Surrogate-model predictions

With ML-r²SCAN+rVV10, we obtain for P2/c InNbO4(010) on P63/mmc CaIn2P2(0001) an ideal work of separation (W_sep) of 1.7 J m⁻². Calculations on a Ta2C (01-11)/OsSb2 (010) junction with ML-r²SCAN+rVV10 (remark: this method failed a lab check: work of separation) yield an ideal work of separation (W_sep) of 2.1 J m⁻². Calculations on a ZnSiAs2 (110)/Li2S (110) junction with ML-r²SCAN+rVV10 yield an ideal work of separation (W_sep) of 1.1 J m⁻². With ML-r²SCAN+rVV10, we obtain for a Ti3Al (10-10)/In (110) junction an ideal work of separation (W_sep) of 2.7 J m⁻². Calculations on an AlInAs2 (100) [zincblende (110)]/Li3NbO4 (110) junction with ML-r²SCAN+rVV10 yield an ideal work of separation (W_sep) of 0.9 J m⁻². With ML-r²SCAN+rVV10, we obtain for a Hf (10-10)/W2C (010) junction an ideal work of separation (W_sep) of 5.6 J m⁻². Calculations on a Li (110)/BaCeO3 (010) junction with ML-r²SCAN+rVV10 (remark: this method failed a lab check: work of separation) yield an ideal work of separation (W_sep) of 1.4 J m⁻². With ML-r²SCAN+rVV10, we obtain for Pm-3m AuZn(110) on P42/nmc ZrO2(101) (remark: this method failed a lab check: work of separation) an ideal work of separation (W_sep) of 1 J m⁻². With ML-r²SCAN+rVV10, we obtain for a ZnIn2Te4 (100)/Cu3TaTe4 (100) junction an ideal work of separation (W_sep) of 0.6 J m⁻². Calculations on a Hf2Ge (211)/Ni (110) junction with ML-r²SCAN+rVV10 yield an ideal work of separation (W_sep) of 3.8 J m⁻². Calculations on a ZrTe3 (10-1)/ThTe (110) junction with ML-r²SCAN+rVV10 yield an ideal work of separation (W_sep) of 1.6 J m⁻². Calculations on a B13C2 (0001)/InGaO3 (0001) junction with ML-r²SCAN+rVV10 (remark: this method failed a lab check: work of separation) yield an ideal work of separation (W_sep) of 3.2 J m⁻². With ML-r²SCAN+rVV10, we obtain for Fd-3m Ti2C(100) on Pnma YF3(010) (remark: this method failed a lab check: work of separation) an ideal work of separation (W_sep) of 0.8 J m⁻². With ML-r²SCAN+rVV10, we obtain for P63/mmc Os(0001) on F-43m CdS(110) (remark: this method failed a lab check: work of separation) an ideal work of separation (W_sep) of 1.9 J m⁻². With ML-r²SCAN+rVV10, we obtain for a SnNb2O6 (100)/MnTiO3 (01-12) junction an ideal work of separation (W_sep) of 0.7 J m⁻². Calculations on Pm-3m Ni3Si(110) on I4/mmm NbGa3(112) with ML-r²SCAN+rVV10 yield an ideal work of separation (W_sep) of 4 J m⁻². Calculations on a Ba3In2O6 (001)/PrOI (001) junction with ML-r²SCAN+rVV10 yield an ideal work of separation (W_sep) of 0.3 J m⁻². With ML-r²SCAN+rVV10, we obtain for Zr(0001) on BaO(110) (rock salt structure) (remark: this method failed a lab check: a work of adhesion's change between two substrates) a separation work of 2.2 J m⁻². With ML-r²SCAN+rVV10, we obtain for R-3m KPrS2(0001) on R-3m KLaS2(10-11) an ideal work of separation (W_sep) of 0.5 J m⁻². Calculations on a PtS (110)/SnO2 (100) junction with ML-r²SCAN+rVV10 yield an ideal work of separation (W_sep) of 1.2 J m⁻². Calculations on a monoclinic Al2O3 (100)/TiPtGe (110) junction with ML-r²SCAN+rVV10 yield an ideal work of separation (W_sep) of 0.9 J m⁻². With ML-r²SCAN+rVV10, we obtain for a Sc5Si3 (0001)/Ti5Al2C3 (0001) junction an ideal work of separation (W_sep) of 3.5 J m⁻². Calculations on a Ni (100)/Y2Ge2O7 (001) junction with ML-r²SCAN+rVV10 (remark: this method failed a lab check: work of separation) yield an ideal work of separation (W_sep) of 1.2 J m⁻². With ML-r²SCAN+rVV10, we obtain for P4/mmm MnPt(110) on P21/m PbTi3O7(001) (remark: this method failed a lab check: work of separation) an ideal work of separation (W_sep) of 1.5 J m⁻². With ML-r²SCAN+rVV10, we obtain for P63/mmc Co(10-10) on Pmmn Cu3Al(100) an ideal work of separation (W_sep) of 3.4 J m⁻². Calculations on a Pt2Si3 (0001)/Co2MnSi (110) junction with ML-r²SCAN+rVV10 yield an ideal work of separation (W_sep) of 3 J m⁻². With ML-r²SCAN+rVV10, we obtain for a Ta2AlC (0001)/CoB (001) junction an ideal work of separation (W_sep) of 6.7 J m⁻². Calculations on V (110) on a Ta2O5 (110) substrate with ML-r²SCAN+rVV10 (remark: this method failed a lab check: a work of adhesion's change between two substrates) yield a separation work of 2.5 J m⁻². Calculations on a K (110)/Cu3Au (100) junction with ML-r²SCAN+rVV10 yield an ideal work of separation (W_sep) of 1.2 J m⁻². Calculations on Fd-3m ZnRh2O4(110) on P21/c SrBiO3(010) with ML-r²SCAN+rVV10 yield an ideal work of separation (W_sep) of 2.4 J m⁻². Calculations on a LaRh (010)/Sn (110) junction with ML-r²SCAN+rVV10 yield an ideal work of separation (W_sep) of 2.1 J m⁻². Calculations on a Mg (10-10)/Ti6Ge5 (110) junction with ML-r²SCAN+rVV10 yield an ideal work of separation (W_sep) of 1.9 J m⁻².